formula; theory; remark; effective work function (EWF) [eV]
La3Mo on top of HfSiO4, with 2 O/nm² at the interface; ML-DFT (r2SCAN); "a learned potential made the glass; this method failed a lab check"; 3.64